# Values estimated by a neural network (not first-principles results)

ML-r2SCAN+rVV10 with HSE06 band edges predicts that NbP(001) on top of InGaAs2(100) [zincblende (110)] (remark: this method failed a lab check) has a Schottky barrier height for electrons of 0.18 eV.
ML-r2SCAN+rVV10 with HSE06 band edges predicts that YAg(110) on top of Cu3TaTe4(100), fit 2 (remark: this method failed a lab check) has a Schottky barrier height for electrons of 0.52 eV.
ML-r2SCAN+rVV10 with HSE06 band edges predicts that Pm-3m MgPd(110) on P41212 SiO2(100) (remark: this method failed a lab check) has a Schottky barrier height for electrons of 2.80 eV.
ML-r2SCAN+rVV10 with HSE06 band edges predicts that Cu(100) on top of Cu2GeSe3(010) (remark: this method failed a lab check) has a Schottky barrier height for electrons of -0.04 eV.
ML-r2SCAN+rVV10 with HSE06 band edges gives Yb3Si5(10-10) on top of ScNiBi(100) (remark: this method failed a lab check) a Schottky barrier height for electrons of 0.30 eV.
ML-r2SCAN+rVV10 with HSE06 band edges gives Sn(101) on top of AgCuS(100) (remark: this method failed a lab check) a Schottky barrier height for electrons of 0.65 eV.
ML-r2SCAN+rVV10 with HSE06 band edges predicts that Ir(100) on top of BeO(11-20) (remark: this method failed a lab check) has a Schottky barrier height for electrons of 5.34 eV.
ML-r2SCAN+rVV10 with HSE06 band edges predicts that Ti(10-11) on top of Al2S3(01-12) (R-3c) (remark: this method failed a lab check) has a Schottky barrier height for electrons of 0.71 eV.
ML-r2SCAN+rVV10 with HSE06 band edges predicts that V2AlC(0001) on top of Sc2S3(001) (remark: this method failed a lab check) has a Schottky barrier height for electrons of 0.15 eV.
ML-r2SCAN+rVV10 with HSE06 band edges gives ThN(100) on top of LuNbO4(010) (P2/c) (remark: this method failed a lab check) a Schottky barrier height for electrons of 0.61 eV.
ML-r2SCAN+rVV10 with HSE06 band edges gives ZrS(001) on top of RuAs2(001) (remark: this method failed a lab check) a Schottky barrier height for electrons of 0.55 eV.
ML-r2SCAN+rVV10 with HSE06 band edges predicts that Fe(110) on top of YNiSb(110) (remark: this method failed a lab check) has a Schottky barrier height for electrons of 0.09 eV.
ML-r2SCAN+rVV10 with HSE06 band edges predicts that P4/mmm MnGa(101) on Fm-3m MgO(100) (remark: this method failed a lab check) has a Schottky barrier height for electrons of 3.64 eV.
ML-r2SCAN+rVV10 with HSE06 band edges predicts that Pm-3m ScPd3(110) on P42/m PdS(101) (remark: this method failed a lab check) has a Schottky barrier height for electrons of -0.11 eV.
ML-r2SCAN+rVV10 with HSE06 band edges gives ZrC(100) on top of CaSb2O6(10-12) (remark: this method failed a lab check) a Schottky barrier height for electrons of 0.82 eV.
ML-r2SCAN+rVV10 with HSE06 band edges predicts that ZrTe2(0001) on top of trigonal La2O3(01-11), fit 3 (remark: this method failed a lab check) has a Schottky barrier height for electrons of 4.03 eV.
ML-r2SCAN+rVV10 with HSE06 band edges gives hexagonal C(0001) on top of hexagonal GaN(11-20), fit 2 (remark: this method failed a lab check) a Schottky barrier height for electrons of 1.37 eV.
ML-r2SCAN+rVV10 with HSE06 band edges gives Fm-3m Th(110) on R-3m Sb2Te3(0001) (remark: this method failed a lab check) a Schottky barrier height for electrons of -0.11 eV.
ML-r2SCAN+rVV10 with HSE06 band edges predicts that Ni3Sn4(100) on top of HfSe2(0001) (remark: this method failed a lab check) has a Schottky barrier height for electrons of 0.19 eV.
ML-r2SCAN+rVV10 with HSE06 band edges gives Ag(100) on top of Y3TaO7(010) (remark: this method failed a lab check) a Schottky barrier height for electrons of 2.00 eV.
ML-r2SCAN+rVV10 with HSE06 band edges gives Fm-3m ThN(100) on Fm-3m ThO2(111) (remark: this method failed a lab check) a Schottky barrier height for electrons of 1.09 eV.
ML-r2SCAN+rVV10 with HSE06 band edges gives Al(100) on top of ZnAl2Se4(100) (remark: this method failed a lab check) a Schottky barrier height for electrons of 1.41 eV.
ML-r2SCAN+rVV10 with HSE06 band edges predicts that Nb3Si(100) on top of rhombohedral Al2O3(0001), fit 3 (remark: this method failed a lab check) has a Schottky barrier height for electrons of 3.89 eV.
ML-r2SCAN+rVV10 with HSE06 band edges gives Cr3C(011) on top of Sr2Sn(001) (remark: this method failed a lab check) a Schottky barrier height for electrons of 0.37 eV.